Machine-learning estimates, not calculations

[ML-predicted HSE06] zinc-blende GaAs, nearest-neighbour configuration of the Mn_Ga substitutional defect and a single Ni atom replacing Ga: binding energy (positive if they attract) (Mn_Ga(+1) + Ni_Ga(0) → Mn_Ga–Ni_Ga(+1)) = 0.17 eV
[ML-r2SCAN] SiC, vacancy-assisted Ru on C sites (with V_C) in the -2 charge state, 4H: rate-limiting migration barrier = 4.22 eV
[ML-estimated HSE06] InGaZnO4 (P2/m), nearest-neighbour pair of substitutional As on the O site and Si occupying one In site, an ordered alloy: binding energy (attraction positive) for As_O(0) + Si_In(+1) → As_O–Si_In(+1) = 0.77 eV
[surrogate HSE06] rutile SnO2, complex of Mg in place of one Sn atom and a Cr_i interstitial (remark: shallow levels aren't counted): thermodynamic charge transition level (+1/0) from the valence band = 2.42 eV
[surrogate HSE06] zinc-blende InP (F-43m), F interstitial with substitutional Mn on the In site as its nearest neighbour (remark: shallow levels aren't counted): ε(+1/0) referenced to the valence band edge = 0.28 eV
[ML-HSE06] diamond, O-on-C substitution and an interstitial Cu atom side by side (remark: shallow levels aren't counted): transition level above valence band (+1/0) = 2.06 eV
[ML-estimated HSE06] zinc-blende GaP, nearest-neighbor pair of Mn substituting for Ga and substitutional In on the Ga sublattice: stabilization energy of the pair in In_Ga(0) + Mn_Ga(0) → In_Ga–Mn_Ga(0) = 0.1 eV
[ML-HSE06] Si3N4 (P63/m), Pd in interstitial configuration in the +2 charge state, β-phase: energy barrier for diffusion (excluding formation) = 0.47 eV
[ML-predicted HSE06] fluorite CaF2, V_Ca-C_i pair: binding energy associated with v_Ca(-2) + C_i(0) → v_Ca–C_i(-2) = 0.8 eV
[ML-estimated HSE06] monoclinic HfO2, K_i defect and a single Cu interstitial on neighbouring sites (remark: shallow levels aren't counted): 0/-2 level relative to the VBM = 5.68 eV
[ML-estimated HSE06] silicon, Be on Si's site next to interstitial Fe (remark: shallow levels aren't counted): ε(0/-1) − E_V = 0.36 eV
[estimated HSE06] m-ZrO2, substitutional beryllium on the zirconium sublattice paired with an extra, interstitial nitrogen atom (remark: shallow levels aren't counted): energy of the 0/-1 transition above the valence band top = 2.81 eV
[surrogate HSE06] rhombohedral LaAlO3 (R-3c), Ga_Al-Ta_La complex (remark: shallow levels aren't counted): energy of the -1/-2 transition above the valence band top = 5.2 eV
[estimated HSE06] zinc-blende SiGe (F-43m), Zn at a site normally held by Ge paired with Zr on the Si sublattice at nearest-neighbour distance, an ordered alloy: energy released by the reaction Zn_Ge(-2) + Zr_Si(0) → Zn_Ge–Zr_Si(-2) = 0.07 eV
[ML-estimated HSE06] ceria (CeO2) (Fm-3m), complex of Zn replacing a Ce atom and Zr on the Ce site: neutral complex dissociation energy = 0.54 eV
[ML-predicted HSE06] β-Ga2O3 (C2/m), complex of Li at a Ga site and a vacant Ga site (remark: shallow levels aren't counted): location of ε(0/-1) above the valence band edge = 1.77 eV